Neural-network predictions for real and hypothetical materials

an ML model of the study of a defect (r2SCAN, against HSE06's band edges) run on rhombohedral Li8TaV7O24 (space group R3, rhombohedral), point defect Fe(V) (remark: further charges may be stable) finished: formation energy of the defect with the Fermi level at mid-gap, under growth conditions that favour it = 1.70 eV
ML-r2SCAN+rVV10 with HSE06 band edges run on orthorhombic Ag2SnTeSe2 (space group Cmc2_1, orthorhombic), point defect V(Ag), growth conditions giving the lowest defect formation energy (remark: further charges may be stable) finished: formation energy with the Fermi level at midgap = 0.38 eV
ML-r2SCAN with HSE06 band edges run on rhombohedral Na2TaNbO6 (space group R3, rhombohedral), point defect H(i), growth conditions giving the lowest defect formation energy (remark: further charges may be stable) finished: formation energy with the Fermi level at midgap = -0.05 eV
ML-r2SCAN+rVV10 with HSE06 band edges run on triclinic SSn (space group P1, triclinic), point defect As(Sn), growth conditions giving the lowest defect formation energy (remark: further charges may be stable) finished: formation energy with the Fermi level at midgap = 0.75 eV